Wherever a method is named below, the value is a machine-learned estimate of what it would give, not a calculation or measurement. Some random noise has been added.

For the segregation energy for Na at an interstitial site in the interfacial region of Zn/Si(001) (remark: an idealized interface), the ML-predicted r²SCAN value is -2.3 eV.
Entry for the N_Si substitutional defect sitting between the Mg film and the Si(111) surface (remark: an idealized interface): ML-predicted r²SCAN solute segregation energy (energy with the dopant at its preferred interface site less that with it in the semiconductor) = about -2.3 eV.
Turning to a substitutional Se atom at the Ti2Pd/Si(110) interface (remark: an idealized interface), the ML-predicted r²SCAN best-site segregation energy (interface minus semiconductor interior) amounts to -2.83 eV.
The ML-predicted r²SCAN number for the interface segregation energy (referenced to the dopant inside the semiconductor, negative if the best interface site attracts it) of the HfZn2 (relaxed from COD 7221109)/Si(110) heterointerface hosting the Te_Si substitutional defect (remark: an idealized interface) is -1.5 eV.
